Estimates, from a fitted model

Columns: ML-estimated Debye temperature [K]; ML-estimated Young's modulus [gigapascals]
Yb8Ge1.2Te5Cl1.8: 189 67
FeLu2N4: 373 189
H6MnO8Se: 344 37.0
ErRh2Sn: 290 151
LaPPd3: 226 109
NiSb0.3Pb1.7: 179 77
Ti6H5DyO8: 566 187
Lu0.69Sc0.31MnSi: 365 170
B2CLuW2: 420 362
CdGaSe2: 201 49.5
Cr0.4Ru0.6: 428 281
Pnma Ge2PrTi: 347 143
Pnma ZrRuZn0.4P0.6: 379 232
NaTe: 170 21.9
AlBiK: 164 31.0
Fm-3c GeAl13: 426 95